Within ML-r²SCAN shifted to the HSE06 gap, Sc4Ti3SnO14 (R-3m) is found to have a reciprocal dispersive power of 25.7.
Within ML-r²SCAN+rVV10 with HSE06 band edges, the point defect N_Te in AlScTe3 (R3m) (remark: further charges may be stable) is found to have a (0/1-) CTL below the CBM of 1.24 eV.
LiNiGaS3 (P212121) was studied in ML-r²SCAN shifted to the HSE06 gap, where its direct absorption onset at α = 10 μm⁻¹ equals 3.00 eV.
Sr2Pa2O7 (Fd-3m) was studied in ML-DFT-r2SCAN, where its density equals 6.90 g/cm^3.
Within ML-DFT-r2SCAN, CaV4 (C2/m) is found to have an absorptive part of the interband relative permittivity at 0.75 eV of 41.7.
Within ML-GW (G₀W₀@r²SCAN), KLuZnS3 (Cc) is found to have an estimated spin-orbit-corrected direct band-gap energy of 4.53 eV.
Within ML-r²SCAN+rVV10 shifted to the HSE06 gap, CuC2O2Ta2H10Cl2 (P-1) is found to have a reciprocal dispersive power of 16.6.
La2Pt3Pd4Sn (P-4m2) was studied in ML-DFT-r2SCAN, where its electronic DOS g(E_F) equals 0.444 per eV per atom.